Compound  Method  Remark  Young's modulus of elasticity [GPa]
amorphous Al41Mo36Si23 oxide  ML-r2SCAN+rVV10  a learned potential made the glass  65